Estimated by a model fitted to DFT

At the ML-r2SCAN+rVV10 level, Fm-3m PbS(111) on P63mc CdS(11-20) shows a work of separation per unit area of 0.42 J m-2.

According to ML-r2SCAN+rVV10, SrGa4(101) on top of hexagonal niobium nitride (10-12) has a work of separation per unit area of 3.2 J m-2.

At the ML-r2SCAN+rVV10 level, niobium(110) on top of K2HgO2(001) (remark: this method failed a lab check: work of separation) shows a work of separation per unit area of 0.46 J m-2.

At the ML-r2SCAN+rVV10 level, trinickel phosphide (110) on top of indium(001) shows a work of separation per unit area of 1.94 J m-2.

At the ML-r2SCAN+rVV10 level, Ti8C5(01-12) on top of cadmium(10-11) shows a work of separation per unit area of 2.21 J m-2.

According to ML-r2SCAN+rVV10, P-62m CaAgAs(10-10) on R3m MoS2(0001) has a work of separation per unit area of 0.65 J m-2.

At the ML-r2SCAN+rVV10 level, V3Sn(100) on top of Nb3Te4(10-10) shows a work of separation per unit area of 2.05 J m-2.

According to ML-r2SCAN+rVV10, hexagonal lanthanum(0001) on top of RbHoSe2(0001) (remark: this method failed a lab check: work of separation) has a work of separation per unit area of 0.66 J m-2.

At the ML-r2SCAN+rVV10 level, Ba(110) on W5Si3(101) (W5Si3 structure) (remark: this method has passed no lab check, and failed one on pairs that react) shows an interface separation energy of 2.11 J m-2.

According to ML-r2SCAN+rVV10, titanium diboride (0001) on top of Ti8C5(01-15) has a work of separation per unit area of 4.51 J m-2.

At the ML-r2SCAN+rVV10 level, Hf3Si2(110) on top of Cu6Sn5(100) shows a work of separation per unit area of 3.54 J m-2.

According to ML-r2SCAN+rVV10, LaCuO3(01-12) on top of zinc diarsenide (100) (remark: this method failed a lab check: work of separation) has a work of separation per unit area of 2.27 J m-2.